Estimated by a model fitted to DFT

| Compound | Space group | Case | Method | Remark | Result |
|---|---|---|---|---|---|
| wurtzite AlN | P63mc | vacancy on the N sublattice neighboring K at an interstitial site | estimated DFT-HSE06 | - | binding energy (positive if they attract) (between neutral defects) 2.94 eV |
| alpha-quartz SiO2 | P3221 | interstitial O next to interstitial Si | ML-estimated DFT-HSE06 | shallow levels aren't counted | transition level above valence band (+2/+1) 1.29 eV |
| CuAu-I ordered In0.5Ga0.5As | P-4m2 | Li at the Ga position neighboring Ti at the In position, ordered alloy | ML-DFT-HSE06 | - | binding energy (positive if they attract) (Li_Ga(-2) + Ti_In(+1) → Li_Ga–Ti_In(-1)) 0.61 eV |
| 3C-SiC | - | interstitial Re diffusion, charge state +2 | ML-estimated DFT-r2SCAN | - | migration barrier 2.03 eV |